Estimates for ideal, clean interfaces

## Pm3̄m Ni₃Si(111) grown on P2₁/c MoO₂(101̄)
ML-estimated r2SCAN+rVV10 results
W_sep: 1.62 J m⁻²

## Ce(111) on YAlO3(010) (orthorhombic perovskite structure)
ML-estimated r2SCAN+rVV10 results
remark: this method failed a lab check: a work of adhesion's change between two substrates
W_sep: 2.99 J m⁻²

## P4/mbm Nb₃Si₂(110) grown on Fd3̄m LaPt₂(110)
ML-estimated r2SCAN+rVV10 results
W_sep: 3.94 J m⁻²

## Pm3̄m LaPb₃(100) grown on Fm3̄m NiSi₂(110)
ML-estimated r2SCAN+rVV10 results
W_sep: 1.76 J m⁻²

## Pnnm CaCl₂(010) grown on F4̄3m ScNiSb(110)
ML-estimated r2SCAN+rVV10 results
W_sep: 1.18 J m⁻²

## Cu(001) in contact with ε-TaN-structured TaN(112̄0)
ML-estimated r2SCAN+rVV10 results
remark: this method has passed no lab check, and failed one on pairs that react
W_sep: 2.12 J m⁻²

## I4/mmm ZrH₂(101) grown on I4/mmm Sr₂ZnN₂(001)
ML-estimated r2SCAN+rVV10 results
remark: this method failed a lab check: work of separation
W_sep: 1.06 J m⁻²

## La(001) in contact with NiGe(011)
ML-estimated r2SCAN+rVV10 results
remark: this method has passed no lab check, and failed one on pairs that react
W_sep: 2.79 J m⁻²

## Ag(111) in contact with diamond-structured C(110)
ML-estimated r2SCAN+rVV10 results
remark: this method failed its lab check
W_sep: 1.99 J m⁻²

## Im3̄m Cs(110) grown on Im3̄m Na(100)
ML-estimated r2SCAN+rVV10 results
W_sep: 0.24 J m⁻²

## Pnma ZrGe(001) grown on C2/m AlNbO₄(201̄)
ML-estimated r2SCAN+rVV10 results
remark: this method failed a lab check: work of separation
W_sep: 1.75 J m⁻²

## P63/mmc Re(0001) on P42/mnm GeO2(100)
ML-estimated r2SCAN+rVV10 results
remark: this method failed a lab check: work of separation
W_sep: 1.75 J m⁻²

## Pnma YFeO₃(100) grown on Fd3̄m Ca₂Nb₂O₇(110)
ML-estimated r2SCAN+rVV10 results
W_sep: 1.18 J m⁻²

## Fm3̄m Rb₂Te(111) grown on Fd3̄m ZnFe₂O₄(111)
ML-estimated r2SCAN+rVV10 results
W_sep: 1.03 J m⁻²

## P4/nmm SrHCl(001) grown on Fm3̄m LiF(100)
ML-estimated r2SCAN+rVV10 results
W_sep: 0.2 J m⁻²

## Fe(110) in contact with BaWO₄(001)
ML-estimated r2SCAN+rVV10 results
remark: this method failed a lab check: a work of adhesion's change between two substrates
W_sep: 1.07 J m⁻²

## F4̄3m NiMnSb(110) grown on I4/mmm In(101)
ML-estimated r2SCAN+rVV10 results
W_sep: 1.48 J m⁻²

## P6₃/mcm Zr₅Al₃C(101̄0) grown on P3̄m1 TiTe₂(0001)
ML-estimated r2SCAN+rVV10 results
W_sep: 1.26 J m⁻²

## Fm3̄m Cu(110) grown on Pnma Co₂Si(100)
ML-estimated r2SCAN+rVV10 results
W_sep: 4.32 J m⁻²

## C2/m TaSb2(001) on P2/c InTaO4(110)
ML-estimated r2SCAN+rVV10 results
remark: this method failed a lab check: work of separation
W_sep: 2.34 J m⁻²

## Im3̄m Mo(100) grown on I4/mmm CaO₂(001)
ML-estimated r2SCAN+rVV10 results
remark: this method failed a lab check: work of separation
W_sep: 6.07 J m⁻²

## Pm3̄m TaIr₃(100) grown on Pmc2₁ AlInN₂(100) [wurtzite (11-20)]
ML-estimated r2SCAN+rVV10 results
remark: this method failed a lab check: work of separation
W_sep: 4.48 J m⁻²

## Fm3̄m TbAs(100) grown on F4̄3m InAs(110)
ML-estimated r2SCAN+rVV10 results
remark: this method failed a lab check: work of separation
W_sep: 0.78 J m⁻²

## R3̄m PtTe(0001) grown on I4₁/amd ScPO₄(100)
ML-estimated r2SCAN+rVV10 results
remark: this method failed a lab check: work of separation
W_sep: 0.32 J m⁻²